Machine-learning estimates, not calculations

| crystal | space group | case | functional | remark | result |
|---|---|---|---|---|---|
| α-alumina | #167 | antimony–germanium complex (Sb_{Al}–Ge_{Al}) | ML-predicted HSE06 | shallow levels aren't counted | transition level above valence band (+3/+1) 4.02 eV |
| AlN (aluminum nitride) | - | antimony–carbon complex (Sb_{Al}–C_{N}) | ML-estimated HSE06 | shallow levels aren't counted | transition level below conduction band (+2/+1) 5.42 eV |
| ZnSe (zinc selenide) | - | vacancy–arsenic complex (V_{Se}–As_{Zn}) | estimated HSE06 | - | binding energy (positive if they attract) (between neutral defects) 0.44 eV |
| HfO2 | Pca21 | P migration by the vacancy mechanism, polar orthorhombic, on O's site, paired with a vacancy of O, charge +1 | estimated HSE06 | - | migration barrier 1.79 eV |
| wurtzite GaN | P63mc | Hf on Ga's site next to Zn on Ga's site | surrogate HSE06 | - | binding energy (positive if they attract) (Fermi level at the conduction band's bottom) 0.57 eV |
| 4H-silicon carbide | - | copper–oxygen complex (Cu_{i}–O_{C}) | ML-predicted HSE06 | shallow levels aren't counted | transition level above valence band (+3/+1) 0.9 eV |
| monoclinic gallium oxide | - | vanadium in an interstitial position neighboring substitutional scandium on the gallium site | ML-estimated HSE06 | shallow levels aren't counted | transition level above valence band (+1/0) 3.91 eV |
| C | Fd-3m | As on C's site next to interstitial Fe | surrogate HSE06 | shallow levels aren't counted | transition level above valence band (0/-1) 4.66 eV |
| rutile germanium dioxide | #136 | lithium–vacancy complex (Li_{i}–V_{Ge}) | ML-HSE06 | - | binding energy (positive if they attract) (v_Ge(0) + Li_i(+1) → v_Ge–Li_i(+1)) 1.51 eV |
| Si (silicon) | - | yttrium–silver complex (Y_{Si}–Ag_{Si}) | estimated HSE06 | shallow levels aren't counted | transition level above valence band (-1/-2) 1.13 eV |
| InGaZnO4 (IGZO) | #10 | interstitial vanadium diffusion, ordered crystalline, doubly positive | estimated r2SCAN | - | migration barrier 1.09 eV |
| monoclinic zirconia | - | fluorine–phosphorus complex (F_{i}–P_{Zr}) | surrogate HSE06 | shallow levels aren't counted | transition level above valence band (+2/+1) 0.39 eV |
| Y2O3 | Ia-3 | W migration by the vacancy mechanism, bixbyite, on Y's site, paired with a vacancy of Y, charge -2 | surrogate r2SCAN | - | migration barrier 3.19 eV |